Within ML-r²SCAN+rVV10, Imm2 Cu2SnTe3(010) on P212121 BaGeO3(001) (remark: this method failed a lab check) is found to have an ideal work of separation (W_sep) of 0.37 J m⁻². In(110) on Mo3Ge(111) was studied in ML-r²SCAN+rVV10 (remark: this method failed a lab check), where its ideal work of separation (W_sep) equals 3.09 J m⁻².